ML-r²SCAN+rVV10 with HSE06 band edges gives the hexagonal CdS(10-10)/cubic Cs2TeCl6(100) heterointerface, fit 3 a valence band offset (CdS relative to Cs2TeCl6) of 0.52 eV.
ML-r²SCAN predicts that a (111)-oriented ScSCl surface in Pmmn, No. 59 has a surface formation energy of 0.31 J/m2.
ML-r²SCAN gives Tl3Co/a-SiO2 (remark: a learned potential made the glass) a work of adhesion W_ad for rigid separation of 0.10 J/m2.
ML-r²SCAN predicts that Rb6NbP4 in P63mc has an electrical resistivity at 300 K of 148 micro-ohm cm.
ML-r²SCAN predicts that Mg2Sn3O8 (magnesium tin oxide) in Cmmm, No. 65 has a κ_L (avg., isotopically pure, 300 K, r2SCAN-BTE) of 15.7 W/m-K.
ML-r²SCAN with HSE06 band edges predicts that the 6H-SiC(000-1)/Au5Sn interface (remark: this method failed a lab check) has an electron injection barrier of 0.98 eV.
an ML model of the study of adsorption in HSE06 (starting from r²SCAN's structures) gives the (001) facet of TiMoSi2 (titanium molybdenum silicide) in Amm2, No. 38 an adsorption energy E_ads of OH calculated with the HSE06 hybrid functional of -0.85 eV.
ML-r²SCAN+rVV10 gives SrCdF4 (strontium cadmium fluoride) in Pnma, No. 62 a formation enthalpy of -3.39 eV/atom.